Task: estimate the ML-r²SCAN result for orthorhombic Cu1 Ni4 Pt1 (Cmmm).
Answer: plasmonic quality −ε1/ε2 at 633 nm 0.70